Output of a DFT surrogate for materials that may not exist (not simulated directly).

We ran ML-DFT (r2SCAN) on Tl$_2$Gd(NH$_3$)Cl$_5$ [P6$_3$mc] and found that its predicted least direct gap with spin-orbit coupling is 3.57 eV.

We ran ML-GW (G₀W₀@r2SCAN) on Cs$_4$Al$_2$BiSb$_5$ [P6$_3$/mcm] and found that its predicted least direct gap with spin-orbit coupling is 1.53 eV.

When TlCaTeI [Pmm2] is calculated with ML-r2SCAN+rVV10, the predicted least direct gap with spin-orbit coupling is 1.86 eV.

When Na$_3$SbO$_4$ (sodium orthoantimonate) [P2/c] is calculated with ML-hybrid DFT (HSE06), the predicted least direct gap with spin-orbit coupling is 4.25 eV.

We ran ML-hybrid DFT (HSE06) on CdGa2Se3 [C2/m] and found that its predicted least direct gap with spin-orbit coupling is 1.84 eV.

When ordered BiAsTe$_{1.5}$Se$_{1.5}$ [R3m] is calculated with ML-r2SCAN+rVV10, the predicted least direct gap with spin-orbit coupling is 0.22 eV.

When SrNSiCl$_3$ [P$\bar{1}$] is calculated with ML-r2SCAN+U+rVV10, the predicted least direct gap with spin-orbit coupling is 5.28 eV.

We ran ML-hybrid DFT (HSE06) on ordered Li$_{0.6}$Na$_{0.4}$I$_{0.6}$Cl$_{0.4}$ [I4/mmm] and found that its predicted least direct gap with spin-orbit coupling is 4.79 eV.

When ThTeS [P$\bar{3}$c1] is calculated with ML-hybrid DFT (HSE06), the predicted least direct gap with spin-orbit coupling is 1.73 eV.

When Th$_2$Ta$_6$O$_{19}$ [P6$_3$/mcm] is calculated with ML-DFT (r2SCAN), the predicted least direct gap with spin-orbit coupling is 3.82 eV.

We ran ML-hybrid DFT (HSE06) on Ra$_2$Mg$_2$Bi$_2$O [I4/mmm] and found that its predicted least direct gap with spin-orbit coupling is 0.23 eV.

We ran ML-hybrid DFT (HSE06) on LaZn$_2$TaN$_4$ [Pmn2$_1$] and found that its predicted least direct gap with spin-orbit coupling is 3.29 eV.